Machine-learning estimates, not calculations

crystal	space group	case	method	binding energy (positive if they attract) (Al_Hf(-1) + Hf_i(-3) + e⁻ → Al_Hf–Hf_i(-5)) [eV]
hafnium oxide (HfO2)	Pca21	Al dopant on a Hf site paired with a native Hf interstitial	estimated hybrid DFT (HSE06)	0.27